Estimates, from a fitted model

Columns: ML-estimated forbidden gap [eV]; ML-estimated formation enthalpy [eV/at.]; ML-estimated Knoop hardness [GPa]
chromium bismuth nitride CrBiN3: 0.74 0.10 7.1
CsY0.25Al0.75ZnS3: 3.74 -1.50 2.23
Te0.96Se0.04Cl4: 2.93 -0.63 0.65
CsSbTe3: 0.81 -0.48 0.73
barium titanium iron oxide Ba4TiFe3O9: 1.45 -2.60 5.7
beryllium cerium nitride BeCeN2: 1.82 -1.45 13.5
europium(III) bromide: 2.45 -2.03 0.89
lanthanum bismuth oxide La0.31Bi1.69O3: 2.72 -1.63 4.00
ClH6InO4: 5.09 -1.20 0.81
SrCdSn0.9Ge0.1S4 [#40]: 2.77 -1.14 2.19
Cu0.12Ag0.88I: 2.72 -0.32 0.395
indium(III) chloride [#148]: 4.98 -1.40 0.72
cadmium copper iron sulfide Cd0.8Cu0.2Fe2S4: 0.67 -0.56 2.36
ruthenium rhodium sulfide Ru0.9Rh0.1S1.92: 1.25 -0.67 16.7
Li0.5Zn0.5Ge1.3Ga0.7N3: 3.37 -0.51 13.7
Hg6Ag4Si3S14: 2.18 -0.42 1.60
phosphorus pentasulfide: 3.08 -0.24 0.89
dysprosium samarium aluminum chloride Dy0.99Sm0.01Al3Cl12: 6.51 -2.02 1.03
erbium zinc sulfide Er2ZnS4: 2.84 -1.96 3.61
AgN2O8V: 2.51 -0.71 1.54
CoH8I2K3N5: 2.55 -0.45 1.06
FeCO0.12N1.88: 2.18 -0.02 5.3
Pd0.98Cu0.02I2O6: 1.38 -0.38 2.89
niobium hafnium palladium sulfide Nb1.7Hf0.3PdS5: 0.53 -1.04 3.03
Na2HC3S3N3: 4.56 -0.19 0.92
La0.08Y1.92NiMnO6: 1.66 -2.85 11.3
Ca2HgTe4Zn: 1.29 -1.02 1.32
Sr1.84Ba0.16CaWO6: 3.58 -3.04 6.6
zinc cadmium selenide ZnCd2Se3 [#62]: 1.96 -0.76 1.06
Sn0.2Ge0.8Se [#62]: 1.07 -0.31 1.11
rubidium mercury sulfide Rb2Hg3S4: 2.64 -0.69 0.85
barium hafnium selenide BaHfSe3: 1.36 -1.88 2.32